| Crystal | Symmetry | Theory | Reflectivity for light of wavelength 550 nm [%] |
|---|---|---|---|
| tetragonal Y₅Co₄V intermetallic | #123 | ML-r2SCAN | 49.0 |
| cubic MnZn₂₃Ni₇As₂ (manganese zinc nickel arsenide) | #225 | ML-r2SCAN | 60.2 |
| monoclinic Ca₂ZnGe₃ (calcium zinc germanide) | #8 | ML-r2SCAN | 49.4 |
| Na(Be2)4 | Cmm2 | ML-r²SCAN+rVV10 | 48.6 |
| tetragonal As₂LiGa | #123 | ML-r2SCAN | 47.7 |
| monoclinic Zr₈ZnSn₂ intermetallic | #12 | ML-r2SCAN | 53.3 |
| tetragonal RhNi₂Zn₅ intermetallic | #139 | ML-r2SCAN | 54.5 |
| CaZn6 | P4/mmm | ML-r2SCAN | 66.3 |
| orthorhombic OGa₂Al | #35 | ML-r2SCAN | 64.0 |
| cubic YbInNi₄ intermetallic | #216 | ML-r2SCAN | 58.4 |
| orthorhombic Ta₂AlSn₂ intermetallic | #71 | ML-r2SCAN | 48.8 |
| tetragonal Mg₂AuGe (magnesium gold germanide) | #139 | ML-r2SCAN | 80.2 |
| orthorhombic LiAg₂Sn intermetallic | #31 | ML-r2SCAN | 55.7 |
| cubic CrCu₃Mg₄O₁₂ (chromium copper magnesium oxide) | #204 | ML-r²SCAN+U | 26.7 |
| tetragonal AgPdPt₂ intermetallic | #139 | ML-r2SCAN | 68.5 |
| monoclinic Cu₂Au₃Ag₂ intermetallic | #12 | ML-r2SCAN | 67.6 |